Output of a DFT surrogate for known or invented materials (not simulated directly)

With ML-r2SCAN meta-GGA, we obtain for Sc15CoGe32 (space group Cm, No. 8) a cohesive energy including spin-orbit coupling of 4.4 eV/atom.
Calculations on CoNiSb4 (space group P2/m) with ML-r2SCAN meta-GGA yield a cohesive energy including spin-orbit coupling of 3.3 eV/atom.
With ML-r2SCAN+rVV10, we obtain for Cu3ZrTe4 (space group I-42m, No. 121) a cohesive energy including spin-orbit coupling of 3.8 eV/atom.
Calculations on Rb3AcBi2S6 (space group C2/m) with ML-r2SCAN+rVV10 yield a cohesive energy including spin-orbit coupling of 3.7 eV/atom.
Calculations on LaSc3Co6Cu3 (space group I-4m2, No. 119) with ML-r2SCAN meta-GGA yield a cohesive energy including spin-orbit coupling of 4.4 eV/atom.
Calculations on Tl2GeNb2O7 (space group C2/m, No. 12) with ML-r2SCAN+rVV10 yield a cohesive energy including spin-orbit coupling of 5.6 eV/atom.
Calculations on Sc3Hf2N4 (space group C2/m, No. 12) with ML-r2SCAN meta-GGA yield a cohesive energy including spin-orbit coupling of 6.7 eV/atom.
With ML-r2SCAN meta-GGA, we obtain for Zr6Ni5Al (space group C2/m, No. 12) a cohesive energy including spin-orbit coupling of 5.4 eV/atom.
With ML-r2SCAN+rVV10, we obtain for Zr4BiSb3 (space group Pmm2) a cohesive energy including spin-orbit coupling of 4.9 eV/atom.
Calculations on LiSr4Bi3O12 (space group Im-3m, No. 229) with ML-r2SCAN meta-GGA yield a cohesive energy including spin-orbit coupling of 4.3 eV/atom.
Calculations on Sr2FAl3P4 (space group P-4m2, No. 115) with ML-r2SCAN meta-GGA yield a cohesive energy including spin-orbit coupling of 4.3 eV/atom.
With ML-r2SCAN meta-GGA, we obtain for Au2Sb5 (space group C2/c, No. 15) a cohesive energy including spin-orbit coupling of 2.8 eV/atom.
With ML-r2SCAN meta-GGA, we obtain for V6GaRh (space group Amm2, No. 38) a cohesive energy including spin-orbit coupling of 4.8 eV/atom.
With ML-r2SCAN meta-GGA, we obtain for Hf2RhGa9 (space group I-43m) a cohesive energy including spin-orbit coupling of 3.9 eV/atom.
Calculations on Ca8As5S (space group I-4, No. 82) with ML-r2SCAN+rVV10 yield a cohesive energy including spin-orbit coupling of 4.1 eV/atom.
With ML-r2SCAN meta-GGA, we obtain for Ni4Bi3Mo2Ir5Rh10 (space group Amm2, No. 38) a cohesive energy including spin-orbit coupling of 5.0 eV/atom.
With ML-r2SCAN meta-GGA, we obtain for Mg2PtY6 (space group C2/m) a cohesive energy including spin-orbit coupling of 4.0 eV/atom.
Calculations on Y8AlSb2 (space group C2/m) with ML-r2SCAN meta-GGA yield a cohesive energy including spin-orbit coupling of 4.3 eV/atom.
Calculations on Ti3HgN2 (space group P6_3/mmc, No. 194) with ML-r2SCAN meta-GGA yield a cohesive energy including spin-orbit coupling of 5.4 eV/atom.
With ML-r2SCAN meta-GGA, we obtain for Sr4SiGeAu14 (space group P-4m2, No. 115) a cohesive energy including spin-orbit coupling of 3.8 eV/atom.
With ML-r2SCAN meta-GGA, we obtain for Ca3Mg2Al3Zn2Cu2 (space group P2) a cohesive energy including spin-orbit coupling of 2.8 eV/atom.
Calculations on Sr2Ag4SnSe3 (space group P-4m2, No. 115) with ML-r2SCAN+rVV10 yield a cohesive energy including spin-orbit coupling of 3.5 eV/atom.
With ML-r2SCAN meta-GGA, we obtain for CaSi2Se5 (space group Cmce) a cohesive energy including spin-orbit coupling of 3.9 eV/atom.
Calculations on Y6Pt2In (space group Immm) with ML-r2SCAN meta-GGA yield a cohesive energy including spin-orbit coupling of 4.9 eV/atom.